ML estimates for materials that may not exist (not simulated directly).

1. silicon(IV) sulfide [I-42d], Fe on the Si site: ML-r2SCAN with HSE06 band edges (remark: further charges may be stable) (0/-) CTL above the VBM 1.3 eV
2. KCu3Te2 [C2/m], Cu vacancy: ML-HSE06 (remark: further charges may be stable) (0/-) CTL above the VBM 0.0 eV
3. Ag3NbS4 [P-43m], F on the S site: ML-HSE06 (remark: further charges may be stable) (0/-) CTL above the VBM 2.1 eV
4. Ge(SeO3)2 [P21/c], N on O's site: ML-HSE06 (remark: further charges may be stable) (0/-) CTL above the VBM 2.5 eV